Estimates for ideal, clean interfaces

Al(001)/HfSi(210) interface by surrogate r2SCAN+rVV10 (remark: this method has passed no lab check, and failed one on pairs that react) → interface separation energy 2.33 J m⁻²
HfIr3(111) on a Cu3Sn(100) substrate by surrogate r2SCAN+rVV10 → work of separation per unit area 3.98 J m⁻²
Cu(001) on GeO2(101) (rutile structure) by surrogate r2SCAN+rVV10 (remark: this method failed a lab check: a work of adhesion's change between two substrates) → interface separation energy 1.68 J m⁻²
Pm-3m MgAu(100) on Pm-3m CoGa(110) by surrogate r2SCAN+rVV10 → work of separation per unit area 2.49 J m⁻²
Pnma GdScO3(100) on R3m MoS2(0001) by surrogate r2SCAN+rVV10 → work of separation per unit area 0.45 J m⁻²
Rb2Se3(110) on a Si(111) substrate by surrogate r2SCAN+rVV10 → work of separation per unit area 0.84 J m⁻²
Cr(110) on SrO(001) (rock salt structure) by surrogate r2SCAN+rVV10 (remark: this method failed a lab check: a work of adhesion's change between two substrates) → interface separation energy 1.2 J m⁻²
YPt3(100) on a Mo(110) substrate by surrogate r2SCAN+rVV10 → work of separation per unit area 5 J m⁻²
FeNi(100) on a PrH2(110) substrate by surrogate r2SCAN+rVV10 → work of separation per unit area 2.42 J m⁻²
P63/mmc MoSe2(0001) on P-3m1 Ge2Sb2Te5(0001) by surrogate r2SCAN+rVV10 → work of separation per unit area 0.28 J m⁻²
ScPdSb(110) on a MgF2(110) substrate by surrogate r2SCAN+rVV10 → work of separation per unit area 1.22 J m⁻²
NbB2(10-11) on a Mg2Sn(111) substrate by surrogate r2SCAN+rVV10 (remark: this method failed a lab check: work of separation) → work of separation per unit area 1.41 J m⁻²
P63/mmc CuS(0001) on Pm-3n Cr3Si(111) by surrogate r2SCAN+rVV10 → work of separation per unit area 3.99 J m⁻²
Nb2AlC(10-10) on a Mo2C(101) substrate by surrogate r2SCAN+rVV10 → work of separation per unit area 3.79 J m⁻²
BeSe(110) on an AcOBr(001) substrate by surrogate r2SCAN+rVV10 → work of separation per unit area 0.18 J m⁻²
SrF2(110) on a Cu2ZnGeSe4(001) substrate by surrogate r2SCAN+rVV10 → work of separation per unit area 0.38 J m⁻²
RuAl(100) on a ZrAl3(101) substrate by surrogate r2SCAN+rVV10 → work of separation per unit area 5.48 J m⁻²
Se(10-10) on a CsO(010) substrate by surrogate r2SCAN+rVV10 → work of separation per unit area 0.47 J m⁻²
RbLaSe2(10-14) on a GaP(110) substrate by surrogate r2SCAN+rVV10 → work of separation per unit area 0.39 J m⁻²
WTe2(001) on a RbHoO2(10-11) substrate by surrogate r2SCAN+rVV10 (remark: this method failed a lab check: work of separation) → work of separation per unit area 0.31 J m⁻²
YPt2(100) on a Ta3AlC2(0001) substrate by surrogate r2SCAN+rVV10 → work of separation per unit area 4.22 J m⁻²
ZrTe2(0001) on a Ta2Si(101) substrate by surrogate r2SCAN+rVV10 → work of separation per unit area 1.31 J m⁻²
TiO2(110) (P42/mnm) on a NaO(10-10) substrate by surrogate r2SCAN+rVV10 → work of separation per unit area 1.17 J m⁻²
Ag(001)/AlN(10−10) interface by surrogate r2SCAN+rVV10 (remark: this method failed its lab check) → interface separation energy 1.5 J m⁻²